Surrogate-model predictions

When substitutional Si on the Hf site as a nearest neighbour of the Fe interstitial in monoclinic HfO2 (P21/c) is calculated with ML-predicted HSE06, the binding energy for E_F pinned at the host's own trapped hole's level is 1.15 eV.
When the B_Si-Mg_C complex in 3C-SiC is calculated with ML-estimated HSE06 (remark: shallow levels aren't counted), the E(+2/+1) − E_VBM is 0.38 eV.